Properties predicted by machine learning

Calculations on the CoSn2(110)/Ba2HfS4(001) contact with ML-r2SCAN+rVV10 with HSE06 band edges (remark: this method failed a lab check) yield an electron barrier of -0.30 eV.